According to ML-r²SCAN+rVV10, quasi-harmonic to first order, BaAl2Sb2 (C2/c) has an αV/3 at room temperature (r2SCAN) of 10.4 10⁻⁶/K.

According to ML-r²SCAN, quasi-harmonic to first order, Zn3MoO6 (P2_1/c) has an αV/3 at room temperature (r2SCAN) of 10.5 10⁻⁶/K.